Surrogate-model predictions for materials that may not exist

## hexagonal BN(0001) covered by K2O(111)
ML-r²SCAN+rVV10 results
remark: this method failed a lab check
interface separation energy: 0.2 J m⁻²

## Sr3GeO(010) covered by CuAu(101)
ML-r²SCAN+rVV10 results
remark: this method failed a lab check
interface separation energy: 1.4 J m⁻²

## Cu(111) covered by V3Ge(111)
ML-r²SCAN+rVV10 results
remark: this method failed a lab check
interface separation energy: 3.5 J m⁻²

## Fm-3m NaI(110) on I4/mmm Sr2TiO4(001)
ML-r²SCAN+rVV10 results
remark: this method failed a lab check
interface separation energy: 0.5 J m⁻²

## Ga2AsP(001) [zincblende (100)] covered by SiO2(001) (I-42d)
ML-r²SCAN+rVV10 results
remark: this method failed a lab check
interface separation energy: 1.3 J m⁻²

## Zn2SnO4(011) [spinel (111)] covered by MgSe2(100), lattice match 2
ML-r²SCAN+rVV10 results
remark: this method failed a lab check
interface separation energy: 1.1 J m⁻²

## SrZnF4(001) covered by YGe(001), lattice match 2
ML-r²SCAN+rVV10 results
remark: this method failed a lab check
interface separation energy: 1.2 J m⁻²

## NbSb(100) (Fm-3m) covered by Si3Ge(110) [diamond structure (100)]
ML-r²SCAN+rVV10 results
remark: this method failed a lab check
interface separation energy: 1.7 J m⁻²

## LiAlGe(110) covered by AgCoO2(10-10)
ML-r²SCAN+rVV10 results
remark: this method failed a lab check
interface separation energy: 1.7 J m⁻²

## TaON(111) covered by RbTmS2(10-11)
ML-r²SCAN+rVV10 results
remark: this method failed a lab check
interface separation energy: 0.6 J m⁻²

## Pnnm OsSb2(110) on Fd-3m Mg2GeO4(110)
ML-r²SCAN+rVV10 results
remark: this method failed a lab check
interface separation energy: 1.3 J m⁻²

## ZnAs2(100) covered by Sn(101)
ML-r²SCAN+rVV10 results
remark: this method failed a lab check
interface separation energy: 0.7 J m⁻²

## Im-3m Li(111) on F-43m ZnS(110)
ML-r²SCAN+rVV10 results
remark: this method failed a lab check
interface separation energy: 1.4 J m⁻²

## SnO2(100) covered by KMgF3(100)
ML-r²SCAN+rVV10 results
remark: this method failed a lab check
interface separation energy: 0.8 J m⁻²

## ferroelectric orthorhombic HfO2(100) covered by MoSe2(0001)
ML-r²SCAN+rVV10 results
remark: this method failed a lab check
interface separation energy: 0.4 J m⁻²

## GaSb(110) covered by Ca2Si(011)
ML-r²SCAN+rVV10 results
remark: this method failed a lab check
interface separation energy: 1.4 J m⁻²

## LiAlSi(110) covered by LaBi(100)
ML-r²SCAN+rVV10 results
remark: this method failed a lab check
interface separation energy: 0.8 J m⁻²

## SrWO4(001) covered by SnSb2Te4(0001)
ML-r²SCAN+rVV10 results
remark: this method failed a lab check
interface separation energy: 0.3 J m⁻²

## LaSn3(111) covered by ZrW2(111)
ML-r²SCAN+rVV10 results
remark: this method failed a lab check
interface separation energy: 3.4 J m⁻²

## TiO2(110) (P42/mnm) covered by Hf3AlN(010)
ML-r²SCAN+rVV10 results
remark: this method failed a lab check
interface separation energy: 3.2 J m⁻²

## BaTiF6(01-12) covered by PtSe2(0001)
ML-r²SCAN+rVV10 results
remark: this method failed a lab check
interface separation energy: 0.2 J m⁻²

## Cu2SiSe3(010) covered by HoTe(100)
ML-r²SCAN+rVV10 results
remark: this method failed a lab check
interface separation energy: 1.0 J m⁻²

## GaO2H(100) covered by Mo(100)
ML-r²SCAN+rVV10 results
remark: this method failed a lab check
interface separation energy: 1.9 J m⁻²

## BP(110) covered by YGa2(0001)
ML-r²SCAN+rVV10 results
remark: this method failed a lab check
interface separation energy: 2.6 J m⁻²